formula	symmetry	functional	remark	result
amorphous aluminum tellurium titanium oxide (Te/(Al+Te+Ti) = 0.12, Ti/(Al+Te+Ti) = 0.1)	-	ML-r2SCAN with HSE06's shift	a learned potential made the glass; this method failed a lab check	estimated optical band gap E_g from the Tauc plot 4.18 eV
WSe2 monolayer/P2Ti2O9 interface	-	ML-r2SCAN with hybrid band edges	a learned potential made the glass; this method failed a lab check	conduction band step from WSe2 to P2Ti2O9 -0.14 eV
Cd2Ga4Sn2SiO14	P2_1, #4	ML-DFT-HSE06	-	estimated E_gap 3.59 eV
CsCuO (110) [Cmcm] contacted by PdCoO2 (01-12) [R-3m]	-	ML-r2SCAN+rVV10 with HSE06 band edges	this method failed a lab check	Schottky barrier to the conduction band 1.71 eV